This document contains no calculations or measurements, only machine-learned estimates of what each named method would give. Some random noise has been added.

The entry for Ru(0001) bonded to MnP-type IrSi(011) with N at an areal density of 9.0 nm^-2 in between (remark: this method has passed no lab check, and failed one on pairs that react) records the estimated r2SCAN+rVV10 separation energy per unit area (after relaxation, impurity kept on the side that minimizes the energy) as 2.09 J/m².
In estimated HSE06, the pair stabilization energy (energy saved by combining two neutral defects into a neutral complex) associated with the Ta interstitial as a nearest neighbour of the H_O substitutional defect in Sc2O3 (Ia-3) is 0.85 eV.
Using estimated HSE06, we find that the defect-pair binding energy for La occupying one Si site and a single Al interstitial side by side in SiGe (remark: all defects neutral) is 2.64 eV.
The best-site segregation energy (interface minus semiconductor interior) obtained with estimated r2SCAN for the amorphous Zr0.9Y0.1O1.95/Si(001) interface with a single Zn interstitial (remark: an idealized interface; a learned potential made the glass) is -1.05 eV.
Turning to an interstitial Ta atom attached to the vacancy-dopant cluster Be3V in silicon, the estimated HSE06 sequential binding energy (energy with which the preformed neutral cluster holds one further neutral interstitial) amounts to about 2.6 eV.
